Machine-learning estimates, not calculations

Task: estimate the ML-estimated r2SCAN+rVV10 result for a L12 TmIn3(110)/cubic Li2Te(110) stack (remark: this method failed a lab check: work of separation).
Answer: ideal work of separation 0.9 J/m^2